Estimates, from a fitted model

For each compound: ML-estimated enthalpy of formation [eV per atom]; ML-estimated Debye temperature [kelvin]; ML-estimated highest phonon frequency [cm⁻¹]; ML-estimated bulk modulus [GPa]
ScAsO4 | -2.6, 580, 914, 170
Li<sub>3</sub>Tl<sub>5</sub> | -0.20, 130, 225, 32
BiTl<sub>4</sub> | -0.02, 85, 81.3, 33
Rb<sub>3</sub>WN<sub>3</sub> | -0.52, 190, 962, 34
NaIF<sub>6</sub> | -1.9, 210, 586, 16
Pb2H6 | 0.31, 170, 1952, 18
disodium hexasulfide (NaS<sub>3</sub>) | -0.56, 240, 504, 16
EuPb<sub>2</sub> | -0.59, 140, 123, 40
ZrRh<sub>2</sub>C | -0.69, 390, 516, 230
Hf<sub>5</sub>Si<sub>3</sub> | -0.8, 350, 389, 150
GaP<sub>3</sub> | -0.24, 370, 452, 66
Li<sub>5</sub>Ga<sub>3</sub> | -0.27, 390, 408, 38
Ti<sub>10</sub>Tl<sub>3</sub>O<sub>21</sub> | -3.0, 460, 896, 130
K<sub>2</sub>PbBr<sub>6</sub> | -1.3, 120, 197, 14
KClO2F2 | -1.1, 210, 917, 14
ClDy<sub>3</sub>O<sub>4</sub> | -3.7, 330, 608, 110
TbNaF4 | -4.0, 380, 420, 78
Zr3H2O7 | -3.1, 540, 1788, 150
Y3Ti2.1Ge0.9O10.5 (C2/m) | -3.4, 570, 803, 180
YbEuO<sub>3</sub> | -3.6, 380, 585, 150
DyCI<sub>4</sub>Cl<sub>3</sub> | -0.8, 110, 910, 11
CsCaGaH<sub>6</sub> | -0.29, 270, 1748, 22
Eu3Si (Pm-3m) | -0.45, 170, 172, 24
Ca<sub>17</sub>Pt<sub>4</sub> | -0.45, 200, 181, 28